Lu4Au4GaAl7O24 [P-1]; ML-hybrid DFT (HSE06) (remark: without LO-TO splitting); highest-frequency Γ mode without LO–TO splitting: 804 cm⁻¹
orthorhombic NiMoO3 [Pnma]; ML-r2SCAN+U (remark: without LO-TO splitting); highest-frequency Γ mode without LO–TO splitting: 731 cm⁻¹
LaIrSbO6 [P312]; ML-DFT (r2SCAN) (remark: without LO-TO splitting); highest-frequency Γ mode without LO–TO splitting: 679 cm⁻¹
monoclinic BeAlAsTe [C2/m]; ML-r2SCAN+rVV10 (remark: without LO-TO splitting); highest-frequency Γ mode without LO–TO splitting: 524 cm⁻¹
NaAgI2 [Pmma]; ML-r2SCAN+rVV10 (remark: without LO-TO splitting); highest-frequency Γ mode without LO–TO splitting: 157 cm⁻¹
cubic TaIn3 [Pm-3m]; ML-DFT (r2SCAN) (remark: without LO-TO splitting); highest-frequency Γ mode without LO–TO splitting: 179 cm⁻¹
rhombohedral AuRhF6 [R-3]; ML-r2SCAN+U (remark: without LO-TO splitting); highest-frequency Γ mode without LO–TO splitting: 530 cm⁻¹
triclinic Al4Sn5Ge3P6O36 [P-1]; ML-DFT (r2SCAN) (remark: without LO-TO splitting); highest-frequency Γ mode without LO–TO splitting: 1162 cm⁻¹
Cs2Ge2Te3 [R-3m]; ML-HSE06+D3 (remark: without LO-TO splitting); highest-frequency Γ mode without LO–TO splitting: 219 cm⁻¹
monoclinic AgAl(SeO4)2 [C2/m]; ML-DFT (r2SCAN) (remark: without LO-TO splitting); highest-frequency Γ mode without LO–TO splitting: 988 cm⁻¹
cubic PtHf2 [Im-3]; ML-DFT (r2SCAN) (remark: without LO-TO splitting); highest-frequency Γ mode without LO–TO splitting: 169 cm⁻¹
monoclinic Ca22Mn4V7O33 [Cm]; ML-r2SCAN+U (remark: without LO-TO splitting); highest-frequency Γ mode without LO–TO splitting: 595 cm⁻¹
monoclinic Li7Mn20O40 [Cm]; ML-DFT (r2SCAN) (remark: without LO-TO splitting); highest-frequency Γ mode without LO–TO splitting: 737 cm⁻¹
orthorhombic ZrSe3 [Cmcm]; ML-r2SCAN+rVV10 (remark: without LO-TO splitting); highest-frequency Γ mode without LO–TO splitting: 298 cm⁻¹
C16H19NO2S [P-1]; ML-DFT (r2SCAN) (remark: without LO-TO splitting); highest-frequency Γ mode without LO–TO splitting: 3164 cm⁻¹
GeSb4S7 [P-3m1]; ML-r2SCAN+rVV10 (remark: without LO-TO splitting); highest-frequency Γ mode without LO–TO splitting: 297 cm⁻¹